YGe/ZnS(001) interface / ML-r2SCAN with HSE06 band edges (remark: this method failed a lab check) / ΦBn: 0.9 eV
Pd2As/ZnO(10-10) interface / ML-r2SCAN with HSE06 band edges (remark: this method failed a lab check) / ΦBn: 0.3 eV
VGe2 on 4H-SiC(000-1) / ML-r2SCAN with HSE06 band edges (remark: this method failed a lab check) / ΦBn: 1.8 eV
WB on InGaP2(110) / ML-r2SCAN with HSE06 band edges (remark: this method failed a lab check) / ΦBn: 0.7 eV
CoAs/F-terminated diamond(001) interface / ML-r2SCAN with HSE06 band edges (remark: this method failed a lab check) / ΦBn: 1.8 eV
HfIr3/AlSb(001) interface / ML-r2SCAN with HSE06 band edges (remark: this method failed a lab check) / ΦBn: 1.0 eV
FeCo2Si/3C-SiC(001) interface / ML-r2SCAN with HSE06 band edges (remark: this method failed a lab check) / ΦBn: 0.5 eV
V3Si on 6H-SiC(000-1) / ML-r2SCAN with HSE06 band edges (remark: this method failed a lab check) / ΦBn: 1.0 eV
TaRu/CdTe(001) interface / ML-r2SCAN with HSE06 band edges (remark: this method failed a lab check) / ΦBn: 0.4 eV
ErAs/InAs(110) interface / ML-r2SCAN with HSE06 band edges (remark: this method failed a lab check; 4f levels left out) / ΦBn: -0.3 eV
Ni3Sb on diamond(001) / ML-r2SCAN with HSE06 band edges (remark: this method failed a lab check) / ΦBn: 4.4 eV
Na/AlGaN2(10-10) interface / ML-r2SCAN with HSE06 band edges (remark: this method failed a lab check) / ΦBn: 1.8 eV
YAs/AlGaN2(000-1) interface / ML-r2SCAN with HSE06 band edges (remark: this method failed a lab check) / ΦBn: 2.0 eV
TaPt3/Ge(001) interface / ML-r2SCAN with HSE06 band edges (remark: this method failed a lab check) / ΦBn: 0.6 eV
Pd3P/Si(111) interface / ML-r2SCAN with HSE06 band edges (remark: this method failed a lab check) / ΦBn: 0.6 eV
RhTe2/AlN(0001) interface / ML-r2SCAN with HSE06 band edges (remark: this method failed a lab check) / ΦBn: 1.9 eV
Ti2N/3C-SiC(110) interface / ML-r2SCAN with HSE06 band edges (remark: this method failed a lab check) / ΦBn: 0.5 eV
IrGa/α-Ga2O3(0001) interface / ML-r2SCAN with HSE06 band edges (remark: this method failed a lab check) / ΦBn: 1.0 eV
PtSn4/Si(110) interface / ML-r2SCAN with HSE06 band edges (remark: this method failed a lab check) / ΦBn: 0.7 eV
ScIn3/AlGaSb2(110) interface / ML-r2SCAN with HSE06 band edges (remark: this method failed a lab check) / ΦBn: 0.3 eV
YSe/diamond(110) interface / ML-r2SCAN with HSE06 band edges (remark: this method failed a lab check) / ΦBn: 4.2 eV
ZrGa/ZnTe(110) interface / ML-r2SCAN with HSE06 band edges (remark: this method failed a lab check) / ΦBn: 1.0 eV
TiNi/Ge(110) interface / ML-r2SCAN with HSE06 band edges (remark: this method failed a lab check) / ΦBn: 0.5 eV
AuCu3/AlN(000-1) interface / ML-r2SCAN with HSE06 band edges (remark: this method failed a lab check) / ΦBn: 3.9 eV
CuZn/ZnO(0001) interface / ML-r2SCAN with HSE06 band edges (remark: this method failed a lab check) / ΦBn: 0.0 eV
Pd3Pb on Si(001) / ML-r2SCAN with HSE06 band edges (remark: this method failed a lab check) / ΦBn: 0.6 eV
Zr2Pd/AlAs(001) interface / ML-r2SCAN with HSE06 band edges (remark: this method failed a lab check) / ΦBn: 0.6 eV
ScNi5/Ga2AsSb(001) interface / ML-r2SCAN with HSE06 band edges (remark: this method failed a lab check) / ΦBn: 0.0 eV
MgEr/GaAs(001) interface / ML-r2SCAN with HSE06 band edges (remark: this method failed a lab check; 4f levels left out) / ΦBn: 0.3 eV
FeZn13 on 6H-SiC(000-1) / ML-r2SCAN with HSE06 band edges (remark: this method failed a lab check) / ΦBn: 2.2 eV
CuGa2/O-terminated diamond(111) interface / ML-r2SCAN with HSE06 band edges (remark: this method failed a lab check) / ΦBn: 4.3 eV
TiB/diamond(110) interface / ML-r2SCAN with HSE06 band edges (remark: this method failed a lab check) / ΦBn: 4.3 eV